Formula  Method  Remark  Hole barrier from the first layer into the second [eV]
InAs0.9375Sb0.0625/In0.3125Al0.6875Sb on Al0.5Ga0.5Sb(001)  ML-HSE06 + SOC  this method failed a lab check  -0.3
AlAs0.8125P0.1875/AlAs on InAs0.8125Sb0.1875(001)  ML-HSE06 + SOC  this method failed a lab check  0.0
junction between Mg0.8125Cd0.1875S and Ga0.375Al0.625As on GaAs(001)  ML-HSE06 + SOC  this method failed a lab check  -2.1
junction between Ga0.375In0.625P and GaSb0.25As0.75 on InP(001)  ML-HSE06 + SOC  this method failed a lab check  -0.6
junction between Ge0.84375Si0.15625 and Si0.28125Ge0.65625Sn0.0625 on Si0.75Ge0.25(110)  ML-HSE06 + SOC  this method failed a lab check  0.0
Al0.8125Ga0.1875N/In0.125Al0.3125Ga0.5625N on GaN(0001)  ML-HSE06 + SOC  this method failed a lab check  -0.4
In0.8125Al0.1875P/Al0.375Ga0.625As0.875Sb0.125 on InP0.6875Sb0.3125(001)  ML-HSE06 + SOC  this method failed a lab check  -0.5
junction between Ga0.875Al0.125As and In0.1875Al0.8125As0.5625Sb0.4375 on GaAs(001)  ML-HSE06 + SOC  this method failed a lab check  -0.4